# Learned estimates of DFT results (not first-principles results)

crystal & space group & case & theory & remark & result \\
\hline
CsPrMnSe$_{3}$ & Cmcm & - & ML-r²SCAN+rVV10 & without LO-TO splitting & ω$_{max}$(Γ) 242 cm-1 \\
Cs$_{2}$LiPaSe$_{4}$ & P2/m & (001) surface & an ML model of the study of adsorption in HSE06+D4 (starting from r²SCAN+rVV10's structures) & - & S adsorption energy (HSE06+D4) 0.04 eV \\
β-Al0.25In0.25Ga1.5O3/β-Al0.75Ga1.25O3 on β-Al0.5Ga1.5O3(−201) & - & - & an ML model of a dielectric-dependent hybrid + spin-orbit coupling & this method failed a lab check & valence band offset ΔE$_{v}$ (positive if lower in β-Al$_{0.75}$Ga$_{1.25}$O$_{3}$) 0.28 eV \\
SrGaTaO$_{5}$ & C2/c & point defect N$_\text{O}$ & ML-r²SCAN with HSE06 band edges & further charges may be stable & (0/-) thermodynamic transition level above the valence band edge 2.00 eV \\
ML MoSi$_{2}$N$_{4}$/NbS$_{2}$ & - & - & ML-r²SCAN+rVV10 & - & rigid work of separation 0.32 J/m² \\
Pt3Ga on H-terminated diamond(111) & - & - & ML-r²SCAN with HSE06 band edges & this method failed a lab check & electron barrier height 4.77 eV \\
Mg2In2TeS4 & P-3m1 & at 300 K & ML-r²SCAN+rVV10 & - & phonon thermal conductivity of the isotopically pure crystal 4.5 W m⁻¹ K⁻¹ \\
Ru & P6$_{3}$/mmc & dilute limit of Nb doping & ML-r²SCAN & - & solution energy relative to the elemental solute -0.55 eV \\
AlP$_{0.25}$As$_{0.75}$/InP$_{0.25}$As$_{0.75}$ interface, coherently strained to (110)-oriented GaAs & - & - & ML-HSE06 + spin-orbit coupling & this method failed a lab check & valence band offset ΔE$_{v}$ (positive if lower in InAs$_{0.75}$P$_{0.25}$) -0.91 eV \\
orthorhombic HfTe$_{5}$(010)/monoclinic HfO$_{2}$(10$\bar{1}$) interface & - & - & ML-r²SCAN+rVV10 with HSE06 band edges & this method failed a lab check & electron barrier height 2.99 eV \\
HfCr$_{2}$Al$_{4}$ & I4/mmm & - & ML-r²SCAN & - & ω$_{p}$ 2.08 eV \\
AlAs/In0.25Ga0.75P on GaAs(110) & - & - & ML-HSE06 + spin-orbit coupling & this method failed a lab check & valence band offset ΔE$_{v}$ (positive if lower in In$_{0.25}$Ga$_{0.75}$P) -0.15 eV \\